Surrogate-model predictions

* P4₁2₁2 SiO₂(101)/Pnma TlAgTe(001): estimated r2SCAN+rVV10 separation work 1.6 J m⁻²
* P4/mmm FePt(100) on P63mc CdSe(11-20): estimated r2SCAN+rVV10 (remark: this method failed a lab check: work of separation) separation work 1.2 J m⁻²
* Cmcm BaPd(111)/I4/m Ti₅Te₄(100): estimated r2SCAN+rVV10 separation work 0.9 J m⁻²
* R3̄ BaSnF₆(011̄2)/I4̄2m Ag₂BaGeS₄(001): estimated r2SCAN+rVV10 separation work 0.4 J m⁻²
* P6₃/mmc Co(101̄1)/P3̄m1 Sc₂C(0001): estimated r2SCAN+rVV10 separation work 3.5 J m⁻²
* Im3̄m Ta(110)/P4/mmm CuAu(110): estimated r2SCAN+rVV10 separation work 4.3 J m⁻²
* Pa3̄ PtAs₂(110)/Fd3̄m ZnGa₂O₄(110): estimated r2SCAN+rVV10 separation work 1.4 J m⁻²
* P4₂/nmc HfO₂(001)/P3̄m1 MgI₂(0001): estimated r2SCAN+rVV10 separation work 0.3 J m⁻²
* P6₃mc CdS(101̄0)/I4/mmm Ba₂SnO₄(001): estimated r2SCAN+rVV10 separation work 0.7 J m⁻²
* Ni(001) on GeO2(0001) (quartz structure): estimated r2SCAN+rVV10 (remark: this method failed a lab check: a work of adhesion's change between two substrates) ideal work of separation (W_sep) 0.6 J m⁻²
* P63/mmc Mg(0001) on I4/mcm CsN3(110): estimated r2SCAN+rVV10 (remark: this method failed a lab check: work of separation) separation work 0.1 J m⁻²
* Pmn2₁ WTe₂(001)/Fm3̄m RbBr(110): estimated r2SCAN+rVV10 (remark: this method failed a lab check: work of separation) separation work 0.2 J m⁻²
* Pnnm FeAs₂(101)/Cmcm Sr₃Sn₂O₇(100): estimated r2SCAN+rVV10 separation work 0.9 J m⁻²
* Pm3̄m Cu₃Au(110)/F4̄3m BN(100): estimated r2SCAN+rVV10 (remark: this method failed a lab check: work of separation) separation work 2.7 J m⁻²
* Pm3̄n V₃Sn(100)/P6₃/m Nb₃Se₄(112̄0): estimated r2SCAN+rVV10 separation work 1.8 J m⁻²
* Fm-3m ErSb(100) on P63/mmc Zr2InN(0001): estimated r2SCAN+rVV10 separation work 2.4 J m⁻²
* I4/mmm TiGa₃(001)/Fm3̄m NaI(110): estimated r2SCAN+rVV10 (remark: this method failed a lab check: work of separation) separation work 0.6 J m⁻²
* Pnnm In4Te3(010) on I-42d CuInTe2(110): estimated r2SCAN+rVV10 separation work 0.4 J m⁻²
* RuAl(110) coating on Ta-terminated tungsten carbide-type TaN(0001): estimated r2SCAN+rVV10 (remark: this method has passed no lab check, and failed one on pairs that react) ideal work of separation (W_sep) 5.6 J m⁻²
* Fd-3m Ge(111) on I4/mmm SrO2(001): estimated r2SCAN+rVV10 separation work 1.5 J m⁻²
* F4̄3m GaAs(110)/F4̄3m ThNiSn(110): estimated r2SCAN+rVV10 separation work 1.6 J m⁻²
* Pm3̄m NdZn(111)/Cmc2₁ Ag₅SbS₄(010): estimated r2SCAN+rVV10 (remark: this method failed a lab check: work of separation) separation work 2.4 J m⁻²
* Pnma GeSe(100)/I4/mmm BaO₂(001): estimated r2SCAN+rVV10 separation work 0.4 J m⁻²
* Cr(110) coating on Sc-terminated ScB₂(112̄1): estimated r2SCAN+rVV10 (remark: this method has passed no lab check, and failed one on pairs that react) ideal work of separation (W_sep) 2.7 J m⁻²
* R-3 Ba2BiSbO6(10-11) on R-3m RbTmO2(0001): estimated r2SCAN+rVV10 separation work 0.8 J m⁻²
* C2/m NbAs₂(201̄)/I4/mmm Pt₂Si(112): estimated r2SCAN+rVV10 separation work 2.1 J m⁻²
* F4̄3m TiPtGe(100)/P4̄m2 AlInAs₂(100) [zincblende (110)]: estimated r2SCAN+rVV10 separation work 1.7 J m⁻²
* P-3m1 Ta2C(10-10) on I41/amd Mg2NF(101): estimated r2SCAN+rVV10 (remark: this method failed a lab check: work of separation) separation work 1.8 J m⁻²
* P63/mmc ZrNi3(0001) on P-4m2 InGaSb2(001) [zincblende (100)]: estimated r2SCAN+rVV10 (remark: this method failed a lab check: work of separation) separation work 2.4 J m⁻²
* Fm-3m TaN(100) on I4/mmm La2O2Te(103): estimated r2SCAN+rVV10 (remark: this method failed a lab check: work of separation) separation work 1.3 J m⁻²
* P6₃/mmc Dy(101̄0)/P2₁3 PtAl(100): estimated r2SCAN+rVV10 separation work 3.1 J m⁻²
* Fm3̄m PbSe(100)/Pa3̄ MgSe₂(100): estimated r2SCAN+rVV10 separation work 0.7 J m⁻²